| Compound | Method | Remark | Separation energy per unit area [J m⁻²] |
|---|---|---|---|
| bilayer MgAl2Se4 | ML-r2SCAN+rVV10 | this method failed a lab check | 0.234 |
| bilayer of MgSbSe<sub>3</sub> | ML-r2SCAN+rVV10 | this method failed a lab check | 0.292 |
| bilayer of V<sub>2</sub>Te<sub>5</sub> | ML-r2SCAN+rVV10 | this method failed a lab check | 0.350 |
| bilayer of MgSeO<sub>3</sub>(H<sub>2</sub>O) | ML-r2SCAN+rVV10 | this method failed a lab check | 0.292 |